Estimated by a model fitted to DFT

silicon, Cl_Si-Ga_Si pair by ML-HSE06 -> binding energy (positive if they attract) (Fermi level at the valence band's top) 2.02 eV
monoclinic HfO2, complex of Be occupying one Hf site and the H_i defect at nearest-neighbour separation by ML-HSE06 -> binding energy (positive if they attract) (Be_Hf(-2) + H_i(-1) → Be_Hf–H_i(-3)) 0.02 eV
Al2O3, Br_O-V_O pair [+1], θ-phase by estimated HSE06 -> migration barrier 4.44 eV
4H-SiC, Fe_i defect with Ni substituting for C as its nearest neighbour by surrogate HSE06 -> binding energy (positive if they attract) (Ni_C(-1) + Fe_i(0) → Ni_C–Fe_i(-1)) 1.38 eV